Within ML-r2SCAN, Mo18O53 (P-1, #2) is found to have a predicted band gap of 0.00 eV.

Within ML-r2SCAN, Ga6Pt6Sr5 (Im-3m, #229) is found to have a predicted band gap of 0.00 eV.

Within ML-r2SCAN, TiBa3P8 (Cm, #8) is found to have a predicted band gap of 0.50 eV.

Within ML-r2SCAN, Sc2CrC3 (Pbam) is found to have a predicted band gap of 0.00 eV.

Within ML-r²SCAN+rVV10, Y4Ba3Te8 (C2/m, #12) is found to have a predicted band gap of 0.00 eV.

Within ML-r2SCAN, Mg4ScTi10Mn4B6 (I4/mmm) is found to have a predicted band gap of 0.00 eV.

Within ML-r2SCAN, PtPd5Sc4 (C2/m, #12) is found to have a predicted band gap of 0.00 eV.

Mg2BAg2 (I4/mmm, #139) was studied in ML-r2SCAN, where its predicted band gap equals 0.00 eV.

Within ML-PBEsol, MoAs2S (P-1, #2) is found to have a predicted band gap of 0.00 eV.

TiCdSiAg2Te5 (P3m1, #156) was studied in ML-r²SCAN+rVV10, where its predicted band gap equals 0.12 eV.

Bi7Te3Pd8 (Pnnm, #58) was studied in ML-r²SCAN+rVV10, where its predicted band gap equals 0.00 eV.

Within ML-r²SCAN+rVV10, Ti3FeRu2P3 (Amm2) is found to have a predicted band gap of 0.00 eV.